ML-r²SCAN gives one gold and one gallium atom with their lattice sites swapped in Au7Ba8Ga7Pd9Sc2 (space group #160) (charge: 0) an energy to exchange two nearby atoms of 0.1 eV.

ML-r2SCAN on a learned potential's paths predicts that Cu_i migration in CdCu2SSe3Si (space group #8) (ion charge: 1, path: the easiest) has a migration barrier of 0.2 eV.

ML-r2SCAN+rVV10 predicts that Zn (0001) on top of wurtzite-structured BeO (11−20) (remark: this method failed a lab check) has a work of separation of 0.4 J/m².

ML-r2SCAN on a learned potential's paths predicts that Ni_i migration in Al2GeNi3 (space group #166) (path: the easiest) has a migration barrier of 0.6 eV.

ML-r²SCAN gives a (102)-oriented surface of AlBBe2S4 (space group #82) a surface energy of 0.7 J/m2.

ML-r2SCAN+rVV10 predicts that a (10-1)-oriented surface of Cs4K2O3 (space group #11) has an ionization potential of 1.7 eV.

ML-HSE06+SOC predicts that Zn0.375Cd0.625Se/Al0.25Ga0.75Sb on Zn0.625Cd0.375Se(001) (remark: this method failed a lab check) has an electron barrier from the first layer into the second of 0.8 eV.

ML-r²SCAN gives the (100) surface of Sr2Cu3SnGe4 (space group P-4m2) a surface energy of 0.8 J/m2.

ML-r2SCAN+D4 predicts that a (001)-oriented surface of NbTe4V (space group #10) has a work function of 5.0 eV.

ML-r2SCAN with HSE06 band edges gives substitutional silicon on the gallium site in GaIn3O6 (space group #206) (under the most favorable growth conditions for the defect) (remark: further charges may be stable) a formation energy with Fermi level in mid gap of -0.2 eV.

ML-r2SCAN+rVV10 with HSE06 band edges predicts that the Ir (111)–1L-PdS2 interface (remark: this method failed a lab check) has an electron barrier of 0.7 eV.

ML-r2SCAN+rVV10 predicts that Lu2O4SiTe (space group #57) has a bulk modulus of 124 GPa.

ML-r²SCAN predicts that Tl2S3 (space group I41/amd) has a mean linear thermal expansion at 300 K of 26 ppm/K.

ML-r²SCAN gives Cd5Hg3Mg10Se20Zn2 (space group #25) (temperature: 300) a mean lattice thermal conductivity with one isotope of each element at 300 K by the Boltzmann equation in r2SCAN of 2.0 W/(m K).

ML-r2SCAN+rVV10 with HSE06 band edges predicts that CaI2 (0001) with a Nb (110) overlayer (remark: this method failed a lab check) has an electron barrier of 0.9 eV.

ML-DD-RSH-CAM gives a missing sulfur atom in lanthanum copper oxysulfide (space group #129) (remark: further charges may be stable) a transition level above valence band (0/-1) of 3.0 eV.

ML-r2SCAN+rVV10 gives one gallium and one indium atom with their lattice sites swapped in As3Ga2In (space group #9) (charge: 0) an energy to exchange two nearby atoms of 0.0 eV.

ML-r²SCAN gives SrLaNi2In4 (space group Amm2) a formation energy of -0.5 eV/atom.

ML-PBEsol predicts that Ga2Sr3Te6 (space group #14) has a shear modulus of 14 GPa.

ML-r2SCAN with HSE06's shift predicts that amorphous Si0.94Te0.06O1.33N0.44 (remark: a learned potential made the glass; this method failed a lab check) has an estimated Tauc gap of 4.6 eV.

an ML model of a dielectric-dependent hybrid+SOC predicts that the junction between SrTiO3 and Na0.5Ag0.5TaO3 (substrate: NaNbO3(001)) (remark: this method failed a lab check) has a hole barrier from the first layer into the second of -0.3 eV.

ML-PBEsol predicts that Fe2HoSi2 (space group #139) has a resistivity at 300 K of 18 μΩ cm.

ML-r2SCAN+rVV10 gives Al2CaO2Se2 (space group #21) (remark: without LO-TO splitting) a highest zone-center phonon of 774 cm-1.

ML-HSE06+SOC predicts that the junction between In0.6875Al0.25Ga0.0625As and In0.3125Ga0.6875As (substrate: InP(001)) (remark: this method failed a lab check) has a hole barrier from the first layer into the second of -0.2 eV.